compound & theory & remark & result \\
\hline
Sr$_{0.5}$Pb$_{0.5}$Ti$_{0.75}$Ge$_{0.25}$O$_3$/BiScO$_3$ (substrate: BiSc$_{0.5}$In$_{0.5}$O$_3$(001)) & an ML model of a dielectric-dependent hybrid + spin-orbit coupling & this method failed a lab check & ΔE$_c$ (BiScO$_3$ relative to Sr$_{0.5}$Pb$_{0.5}$Ti$_{0.75}$Ge$_{0.25}$O$_3$) 0.66 eV \\
ZrTe$_2$/ML SnO junction & ML-r2SCAN+rVV10 with HSE06 band edges & this method failed a lab check & Schottky barrier height for electrons 2.71 eV \\